{"formula": "Ir2MnV", "sg": "P4/mmm", "xc": "ML-DFT-r2SCAN", "shear modulus [GPa]": 130}